These calculated values have been blurred a little, so none is exact

- bixbyite In2O3, 1NN complex of C on the O sublattice with the C_O substitutional defect: approximate HSE06 (remark: C_O–C_O(+8) is lower with its parts further apart; C_O–C_O(+8) may not be converged; the host may rearrange around C_O(+4); a level of C_O–C_O may be missing) pair binding energy (C_O(+4) + C_O(+4) → C_O–C_O(+8)) -3.96 eV
- rutile SnO2, Ta_Sn substitution next to substitutional Zn on the Sn sublattice: approximate HSE06 binding energy (positive if they attract) (Ta_Sn(+1) + Zn_Sn(0) → Ta_Sn–Zn_Sn(+1)) 0.71 eV
- monoclinic HfO2, C on O's site next to S on O's site: approximate HSE06 (remark: a level of C_O–S_O may be missing) binding energy with pair and constituents neutral 2.26 eV
- monoclinic ZrO2 (space group P21/c), Mg_Zr-Ti_Zr pair: approximate HSE06 association energy for Mg_Zr(0) + Ti_Zr(0) → Mg_Zr–Ti_Zr(0) -0.05 eV
- α-Al2O3, nearest-neighbour configuration of the N-on-O substitution and the C-on-Al substitution: approximate HSE06 (remark: C_Al–N_O(+4) has rearranged away from the named sites) fixed-charge binding energy (q = +4) 2.58 eV
- wurtzite AlN, 1NN complex of B substituting for Al with the N monovacancy: approximate HSE06 (remark: B_Al–v_N can rearrange into a lower defect) binding energy for all-neutral constituents 0.45 eV
- 4H-SiC, defect pair of substitutional vanadium on the Si site and H in an interstitial position: approximate HSE06 binding energy Eb (energy released on pairing) for EF at midgap 1.19 eV
- Hf0.5Zr0.5O2 in hafnia's polar orthorhombic form, with Hf and Zr in alternate (001) planes, 1NN complex of the N_O substitutional defect with substitutional W on the Hf site: approximate HSE06 (remark: a level of N_O–W_Hf may be missing) energy released by the reaction N_O(-1) + W_Hf(+1) → N_O–W_Hf(0) 0.87 eV